# Neural-network predictions for materials that may not exist (not calculations)

compound; space group; system; theory; remark; result
CePuSbI2; P3m1; -; ML-r2SCAN+rVV10; -; E_form -1.37 eV/atom
a-Bi₅₅Te₃₀S₁₅; -; -; ML-r2SCAN+rVV10; a learned potential made the glass; Young's modulus E 25.1 GPa
La3Mg6ScIn6; P42nm; La and In on each other's sites, charge: 0; ML-r2SCAN; -; formation energy of a pair of neighbouring anti-site defects 1.50 eV
TlSr₄In₇S₁₆; P2/m; -; ML-r2SCAN; -; bulk modulus B_0 59 GPa
amorphous Si72La24Al4 oxynitride with 20% N; -; -; ML-r2SCAN; a learned potential made the glass; energy of formation -2.71 eV/atom
NiAu₂F₈; P2₁/c; T/K = 300; ML-r2SCAN; -; lattice thermal conductivity without isotope scattering 1.83 W/(m K)
LaAl0.25Y0.75O3/CaHfO3 on PbSnO3(001); -; -; an ML model of a dielectric-dependent hybrid + spin-orbit coupling; this method failed a lab check; VBM of LaAl₀.₂₅Y₀.₇₅O₃ relative to CaHfO₃ 0.44 eV
LaVO₄; Cmcm; neutral Va(O) center, O-rich conditions; ML-r2SCAN; -; formation energy E_f 5.32 eV